According to ML-r2SCAN+rVV10, AgNb2F12 (#31) (remark: without LO-TO splitting) has a highest optical phonon frequency at Γ of 747 1/cm. According to ML-DFT (r2SCAN), Rb2NaAsO4 (#2) has a shear elastic modulus of 16.3 GPa. At the ML-r2SCAN and HSE06 level, LiAsO3 (R3c) shows an ε_∞ of 3.87. At the ML-hybrid DFT (HSE06) level, Sr2O(SO4) (#12) shows an ε_∞ of 2.56. According to an ML model of the study of adsorption in HSE06 (starting from r2SCAN's structures), the (11-20) surface of HgS (P63mc) has an E_ads of CO (HSE06) of -0.09 eV. According to ML-DFT (r2SCAN), VCr5Ge2 (P-4m2) has a room-temperature resistivity of 33.9 μΩ-cm. According to ML-DFT (r2SCAN), Ta and S on each other's sites in HfTa4Sn3Sb3PS4 (Imm2) (charge: 0) has a defect formation energy E_form of a closely spaced antisite pair of 4.24 eV. At the ML-r2SCAN with HSE06's shift level, non-crystalline germanium-silicon-tellurium-selenium (16 at.% Ge, 4 at.% Si, 33 at.% Te and 47 at.% Se) (remark: a learned potential made the glass; this method failed a lab check) shows a predicted Tauc gap energy E_T of 1.08 eV. According to ML-hybrid DFT (HSE06), Sr2Cu3O4Cl2(110) surface (#139) (from the bulk band edges) has a VBM depth below vacuum of 5.53 eV. At the ML-RPBE level, Fe2Al4Te9(100) surface (#12) shows a DFT-RPBE adsorption energy E_ads of H of 0.53 eV. According to ML-DFT (r2SCAN), YIrCd (#194) has a shear elastic modulus of 31.2 GPa. According to ML-DFT (r2SCAN), ordered Ba0.25Ca1.75Zr3O8 (#8) has a bulk elastic modulus of 114 GPa. At the ML-r2SCAN+rVV10 level, C6H12N2O7P2 (#2) shows an electron band mass of 9.4 m₀. According to ML-DFT (r2SCAN), Mg6ZnO(10-10) surface (#191) has an E_ads(O) from r2SCAN of -2.05 eV. According to ML-r2SCAN with HSE06 band edges, a TaIr contact to SiGe (110) (remark: this method failed a lab check) has a Schottky barrier to the conduction band of 0.68 eV. According to ML-DFT (r2SCAN), La5Y5Tl2Zn2 (#26) has a bulk elastic modulus of 43.3 GPa. According to ML-r2SCAN+rVV10 with HSE06 band edges, Ag on Zn's site in CdZnSe2 (Cm) (remark: further charges may be stable) has a donor level (+/0) above E_v of 0.04 eV. According to ML-r2SCAN+rVV10, the (211) surface of CaLaIrSn (Pnma) has a work function φ of 3.16 eV. At the ML-DFT (r2SCAN) level, Lu4Zn6Ge3O17 (P21) shows a hole mass of 4.8 m₀. According to ML-DFT (r2SCAN), TaIr on InAs(110) has an interfacial energy γ of 1.15 J m-2. At the ML-r2SCAN+rVV10 level, P63/mmc MoSe2(0001) on I4/mcm Ta2Ni(110) (remark: this method failed a lab check) shows an ideal work of separation of 1.90 J m-2. According to ML-r2SCAN+rVV10, TiB2 (10-12) on a MgTa2O6 (100) substrate (remark: this method failed a lab check) has an ideal work of separation of 2.18 J m-2. At the ML-DFT (r2SCAN) level, amorphous SiO2/HfO2 with an oxide layer of 50% Pr and 50% Y (remark: a learned potential made the glass; this method failed a lab check; the HfO2 is largely crystalline) shows a ΔV_th of -0.525 V. At the ML-r2SCAN with HSE06 band edges level, an As vacancy defect (Vac_As) in ordered Cd0.5Zn0.5Sb0.5As0.5 (#14) (in the growth limit that most favours this defect) (remark: further charges may be stable) shows a formation energy with the Fermi level at midgap of 1.45 eV.